ML estimates for known or invented materials

With ML-r2SCAN+rVV10 shifted to the HSE06 gap, we obtain for Tl2CdBr4 (P321) a refractive index n (λ → ∞) of 2.10.
Calculations on SrNd2WO7 (P21/c) with ML-DFT-r2SCAN yield a polaron binding energy for electrons of 316 meV.